Output of a DFT surrogate for known or invented materials (not calculations).

| formula | symmetry | system | theory | ionization potential (IP) [eV] |
|---|---|---|---|---|
| Be2 O5 Y2 (001) surface | Pnma | from the bulk band edges | ML-r2SCAN | 5.6 |
| La2 O2 S1 (110) surface | I4/mmm | from the bulk band edges | ML-HSE06 | 5.0 |
| Cu1 O6 Ra2 Te1 (001) surface | P-1 | from the bulk band edges | ML-r2SCAN | 3.8 |
| In5 K1 S8 (11-2) surface | Cm | from the bulk band edges | ML-r2SCAN | 6.1 |
| CuIn2S3Cl | R-3m | (01-12) surface, from the bulk band edges | ML-HSE06 | 6.3 |
| O20 Pb19 Sn1 (112) surface | P4 | from the bulk band edges | ML-r2SCAN | 4.7 |
| Bi2 Mg3 (01-11) surface | P-3m1 | from the bulk band edges | ML-HSE06 | 4.1 |
| Ba2GdBr7 | P21/c | (010) surface, from the bulk band edges | ML-HSE06 | 7.4 |
| Cs2 O2 Pb1 (010) surface | P-1 | from the bulk band edges | ML-HSE06 | 3.3 |
| Ac2 F5 I1 (103) surface | Immm | from the bulk band edges | ML-r2SCAN | 6.3 |
| P1 S4 Sc1 (110) surface | P-1 | from the bulk band edges | ML-HSE06 | 7.2 |
| Li2 Na1 O5 Rb2 Ta1 (31-2) surface | C2/m | from the bulk band edges | ML-r2SCAN | 4.3 |
| Al1 Cu1 S4 Zn2 (010) surface | Pc | from the bulk band edges | ML-r2SCAN | 5.7 |
| In3 Li2 Mg1 Nb3 Rh2 Ru1 (100) surface | F-43m | from the bulk band edges | ML-HSE06 | 3.9 |
| Ca2Pt3O8 | C2/m | (31-1) surface, from the bulk band edges | ML-r2SCAN | 5.5 |